Predictions of a model fitted to DFT for possibly hypothetical materials (not simulated directly):

[ML-r2SCAN+rVV10] TiZr2 (P21/c), (11-1) face: work function = 3.74 eV
[ML-DFT-r2SCAN] AlNi3 (R-3m), (01-12) face: work function = 4.69 eV